formula  space group  case  method  remark  trap level E$_{t}$ − E$_{v}$ (0/−1) [eV]
RbTmO$_{2}$ (rubidium thulium oxide)  R-3m  O-site N (N$_{O}$)  ML-r2SCAN with HSE06 band edges  further charges may be stable; 4f levels left out  2.48
In$_{2}$O$_{3}$ (indium oxide)  Ia-3  O-site C (C$_{O}$)  ML-r²SCAN  further charges may be stable  2.52